Task: estimate the ML-r2SCAN meta-GGA result for LaRh2P [Cmcm].
Answer: ε_2 at 3 eV excluding the intraband (Drude) term 13.7

Task: estimate the ML-r2SCAN meta-GGA result for BaNi5P2 [#71].
Answer: ε_2 at 3 eV excluding the intraband (Drude) term 8.1

Task: estimate the ML-r2SCAN meta-GGA result for Y4CoIr2 [#166].
Answer: ε_2 at 3 eV excluding the intraband (Drude) term 9.9

Q: What does ML-r2SCAN meta-GGA give for Sr4CaIn6Bi6Pd9 [#13]?
A: The ε_2 at 3 eV excluding the intraband (Drude) term is 10.1.

Q: What does ML-r2SCAN meta-GGA give for Hf6AlCo4Ni5Mo [P-62m]?
A: The ε_2 at 3 eV excluding the intraband (Drude) term is 18.7.

Task: estimate the ML-r2SCAN meta-GGA result for Ni2Zn3Ga [#194].
Answer: ε_2 at 3 eV excluding the intraband (Drude) term 14.0

Task: estimate the ML-r2SCAN meta-GGA result for Ir2CoAl [#123].
Answer: ε_2 at 3 eV excluding the intraband (Drude) term 18.4

Q: What does ML-r2SCAN meta-GGA give for YbGa4 [#12]?
A: The ε_2 at 3 eV excluding the intraband (Drude) term is 23.6.

Task: estimate the ML-r2SCAN meta-GGA result for La2YTiP4 [#10].
Answer: ε_2 at 3 eV excluding the intraband (Drude) term 10.5

Task: estimate the ML-r2SCAN meta-GGA result for Sr3Ag2Al7 [#166].
Answer: ε_2 at 3 eV excluding the intraband (Drude) term 12.9

Q: What does ML-r2SCAN meta-GGA give for HfNbPd [#31]?
A: The ε_2 at 3 eV excluding the intraband (Drude) term is 15.4.

Q: What does ML-r2SCAN meta-GGA give for Li9In4Sn5 [P-3m1]?
A: The ε_2 at 3 eV excluding the intraband (Drude) term is 11.6.